Approximate values from a learned model for real and hypothetical materials (not simulated directly)

formula, symmetry, method, optical permittivity ε_opt
KAgSe (potassium silver selenide), No. 129, ML-hybrid DFT (HSE06), 5.2